an ML model of the study of adsorption in HSE06+D4 (starting from r²SCAN's structures) gives the (141) surface of Cs2RbScBi2 (Ibam) an adsorption energy ΔE_O calculated with HSE06+D4 of -0.98 eV.

ML-r²SCAN+rVV10 predicts that C12H12NO2P (#4) has an average electron effective mass of 6.0 m_e.

ML-r²SCAN+rVV10 gives amorphous In71Si29 oxide (remark: a learned potential made the glass) a mass density ρ_m of 5.60 g/cc.

ML-RPBE gives La4NiSe3 (100) (#13) a RPBE adsorption energy of COOH of -1.58 eV.

ML-r²SCAN+rVV10 gives K(110) on LaInO3(010) (orthorhombic perovskite structure) (remark: this method failed a lab check) an interfacial work of separation of 1.63 J m⁻².

ML-DFT-r2SCAN gives CrCsO6V (#57) a heat of formation of -2.22 eV/atom.

ML-HSEsol gives AsP (#216) (remark: without LO-TO splitting) a top zone-centre optical mode of 376 cm^-1.

ML-r²SCAN with HSE06's shift gives glassy 80.2ZrO2-15.6HfO2-4.2Bi2O3 (mol%) (remark: a learned potential made the glass; this method failed a lab check) an estimated Tauc band gap of 4.65 eV.